ML-r2SCAN+rVV10 gives KCuCl2F (Fmmm) an E_f of -1.7 eV atom⁻¹. ML-r²SCAN predicts that MnGa3 (Pmm2) has an E_f of -0.1 eV atom⁻¹. ML-r²SCAN gives Rb2TeO2 (Immm) an E_f of -1.4 eV atom⁻¹. ML-r²SCAN predicts that Ga3 Hf10 Sb3 (P6̄2m, No. 189) has an E_f of -0.6 eV atom⁻¹.